Neither calculated nor measured, every value below is a machine-learned model's estimate of what the named method would find. Some random noise has been added.

[estimated r2SCAN] The dopant segregation energy for germanium substituting for Si at the Si(100) face beneath a layer of Zn (hcp) (remark: an idealized interface) is -0.2 eV.
Density functional theory with estimated r2SCAN puts the interfacial segregation energy (energy at the preferred interface site, taking the semiconductor interior as zero) for the zinc interstitial at the boundary between Si(100) and a film of La (remark: an idealized interface) at -2.21 eV.
For a system consisting of the Cr_i defect in the interfacial region of YB₂/Ge(100) (remark: an idealized interface), the estimated r2SCAN bulk-to-interface transfer energy (dopant energy at the best interface site minus that in the semiconductor) is -2.1 eV.
At the estimated r2SCAN level, the bulk-to-interface transfer energy (dopant energy at the best interface site minus that in the semiconductor) for substitutional carbon on the Si site at the interface between Pd₅B₂ (relaxed from COD 1525620) and Si(111) (remark: an idealized interface) is about -0.7 eV.
For a single manganese interstitial at the ScIn₃/Si(100) interface (remark: an idealized interface), the interface segregation energy (lowest-energy interface site minus semiconductor bulk site) expected from estimated r2SCAN is about -1.6 eV.
Using estimated r2SCAN, we find that the minimum segregation energy (interface minus semiconductor interior, at the most favourable site) for nitrogen at an interstitial site at the Ge(111) face beneath a layer of Au (remark: an idealized interface) is -0.8 eV.
We report the estimated r2SCAN dopant segregation energy for the antimony-on-Ge substitution sitting between the V film and the Ge(100) surface (remark: an idealized interface) as about -0.9 eV.
At the estimated r2SCAN level, the dopant segregation energy (best interface site relative to the semiconductor interior, negative if the interface is preferred) for a substitutional phosphorus atom at an interface site in the a-Hf₀.₇Al₀.₃O₁.₅₉N₀.₁₈/SiGe(100) stack (remark: an idealized interface; a learned potential made the glass) is -0.8 eV.
Property: dopant segregation energy (best interface site relative to the semiconductor interior, negative if the interface is preferred); system: substitutional silicon on the Ge site at the plane of contact between MoSi₂ (MoSi2 type) and Ge(100) (remark: an idealized interface); estimated r2SCAN value: -0.3 eV.
With estimated r2SCAN, the segregation energy (negative when the best interface site is more stable than a site inside the semiconductor) for a single hafnium interstitial at the interface between a-Ti₀.₈Zr₀.₂O₂ and Ge(100) (remark: an idealized interface; a learned potential made the glass) is -6.35 eV.
Checked the estimated r2SCAN segregation energy per atom (most stable interface position minus a position inside the semiconductor) for carbon at a site normally held by Ge at the boundary between Ge(111) and a film of Ti₂Ga₃ (remark: an idealized interface) and got about -1.3 eV.
The segregation energy per atom (most stable interface position minus a position inside the semiconductor) that estimated r2SCAN assigns to the Si_Ge substitutional defect at the interface of Ge(110) with an overlayer of Ca₂In (remark: an idealized interface) is 0.21 eV.
Modelling substitutional boron on the Si site at the junction of ErAs and Si(100) (remark: an idealized interface) with estimated r2SCAN, one finds that the minimum segregation energy (interface minus semiconductor interior, at the most favourable site) is -0.3 eV.
Entry for fluorine at an interstitial site at the AuCu₃/Si(100) interface (remark: an idealized interface): estimated r2SCAN bulk-to-interface segregation energy = -0.5 eV.
In the estimated r2SCAN description of the Zr_i defect at the boundary between Si(100) and a film of Pt (fcc) (remark: an idealized interface), the interface segregation energy (lowest-energy interface site minus semiconductor bulk site) is -4.01 eV.
